Surrogate-model predictions

Crystal; Functional; Remark; Result
Al(111)/W2C(111) interface; ML-r²SCAN+rVV10; this method has passed no lab check, and failed one on pairs that react; work of interfacial separation per unit area 3.24 J/m²
I4/mmm NbGa3(001) on Cmcm Sr2Ta2O7(010); ML-r²SCAN+rVV10; this method failed a lab check: work of separation; interface separation energy 0.96 J/m²
NbIr(100)/Ta2B(001) interface; ML-r²SCAN+rVV10; -; interface separation energy 5.82 J/m²
Fd-3m Ge(111) on P-421m BaS3(100); ML-r²SCAN+rVV10; -; interface separation energy 1.2 J/m²
AlB2-type YSi2(10-11)/PrMg(110) interface; ML-r²SCAN+rVV10; -; interface separation energy 1.98 J/m²
P6/mmm YB2(11-20) on P63/mmc Re(0001); ML-r²SCAN+rVV10; -; interface separation energy 3.68 J/m²
WN(10-10)/LiZnN(110) interface; ML-r²SCAN+rVV10; this method failed a lab check: work of separation; interface separation energy 1.48 J/m²
GaBO3(10-11)/AlF3(01-12) interface; ML-r²SCAN+rVV10; -; interface separation energy 0.92 J/m²
Zr2Se(100)/GdAlO3(100) interface; ML-r²SCAN+rVV10; this method failed a lab check: work of separation; interface separation energy 1.28 J/m²
ThTe(110)/Ge(100) interface; ML-r²SCAN+rVV10; this method failed a lab check: work of separation; interface separation energy 1.64 J/m²
PdAs2(110)/TaSe3(001) interface; ML-r²SCAN+rVV10; -; interface separation energy 0.67 J/m²
Co2FeAl(111)/Ba2ZnSb2(110) interface; ML-r²SCAN+rVV10; this method failed a lab check: work of separation; interface separation energy 1.76 J/m²